Predictions of a model fitted to DFT for known or invented materials (not calculations):

* Sr3Ge6O12N2 [P-3], 300 K: ML-r2SCAN meta-GGA lattice thermal conductivity κl in the absence of isotopic disorder 1.16 W/m-K
* Ba14Bi2Te8Se2S7 [R32]: ML-r2SCAN+rVV10 r2SCAN-BTE orientationally averaged lattice thermal conductivity at 300 K in the isotopically pure limit 1.46 W/m-K
* Mn2TcSnO6 [R-3c], 300 K: ML-r2SCAN+U lattice thermal conductivity κl in the absence of isotopic disorder 4.9 W/m-K
* Na4HfSe4 [Pmc21]: ML-r2SCAN meta-GGA r2SCAN-BTE orientationally averaged lattice thermal conductivity at 300 K in the isotopically pure limit 0.67 W/m-K
* BaCaMgTe3 [R3m], at 300 K: ML-r2SCAN meta-GGA lattice thermal conductivity κl in the absence of isotopic disorder 1.95 W/m-K
* IrF4 [Fdd2], at 300 K: ML-r2SCAN meta-GGA lattice thermal conductivity κl in the absence of isotopic disorder 4.3 W/m-K
* RaNd4Si4O15 [Pbca], 300 K: ML-r2SCAN meta-GGA lattice thermal conductivity κl in the absence of isotopic disorder 1.74 W/m-K
* BeGaPSe [Pca21], temperature: 300: ML-r2SCAN meta-GGA r2SCAN-BTE orientationally averaged lattice thermal conductivity at 300 K in the isotopically pure limit 38 W/m-K